Estimates, from a fitted model

compound | ML-estimated band gap E_g [electronvolts]
Ag$_{2}$Ba$_{2}$CoS$_{2}$Se$_{2}$: 1.4
NdMgNiAs3O7: 3.1
AgAsS$_{4}$Zn: 2.1
Ca8Mn2Sb2S12Se: 1.9
chromium iron oxide Cr$_{0.05}$Fe$_{1.95}$O$_{3}$: 2.1
sodium indium silver sulfide Na$_{2}$In$_{3}$AgS$_{6}$: 2.2
aluminum silver tin selenide AlAgSnSe$_{4}$ (space group No. 82): 1.8
GdAgCdP2: 1.0
ZrSi$_{0.2}$Ge$_{0.8}$O$_{4}$: 5.8
B$_{5}$NiO$_{10}$Y: 4.7
CuBi$_{0.95}$In$_{0.05}$SO: 1.1
Zr1.97Hf0.03Se0.52S3.48: 1.5
RbNb2AsSe10: 1.3
H$_{4}$HgO$_{2}$Rb$_{2}$S$_{2}$: 2.9
Cu2ZnAlSSe3: 2.3
Cu$_{1.61}$Ag$_{0.39}$ZnSnSe$_{4}$: 1.0
rubidium tin phosphide Rb$_{2}$SnP$_{2}$: 1.6
Al$_{3}$Br$_{12}$Cl$_{3}$MnNa$_{4}$: 4.7
Cd$_{2}$Ga$_{0.25}$Al$_{0.75}$AgS$_{4}$: 2.5
chlorine pentafluoride: 5.0
LiPSe$_{4}$Sr: 2.6
Rb5GaO4: 3.2
potassium europium bromide KEuBr$_{3}$: 3.0
calcium ytterbium tantalum oxide Ca$_{2}$YbTaO$_{6}$: 3.8
Ag$_{2}$BO$_{3}$Rb: 2.6
indium aluminum gallium phosphide InAl$_{0.75}$Ga$_{0.25}$P$_{2}$: 2.3
Rb$_{2}$S$_{4}$SiSr (space group No. 121): 4.1
Cs2H8Ag16O2F2: 1.8
gallium indium nitride Ga$_{0.97}$In$_{0.03}$N: 3.1
As$_{2}$CdLiSb$_{3}$: 0.78
TlSbSe$_{1.84}$S$_{0.16}$: 1.1
F$_{3}$H$_{6}$N$_{10}$O$_{2}$: 5.1